# Output of a DFT surrogate for real and hypothetical materials (not calculations)

crystal & space group & functional & elastic modulus [GPa] \\
\hline
triclinic Mn2TiSi4O12 & P-1, No. 2 & ML-r2SCAN+U & 139 \\